| Compound | Theory | Remark | Predicted electronic band gap taking tail states into account [eV] |
|---|---|---|---|
| non-crystalline 58.3MgO–37.5SiO2–4.2Ta2O5 (mol%) | ML-r2SCAN meta-GGA | a learned potential made the glass | 4.20 |
| amorphous Al₂₅.₉Si₁₁La₂.₄O₅₃.₅N₇.₃ | ML-HSE06 hybrid DFT | a learned potential made the glass | 4.64 |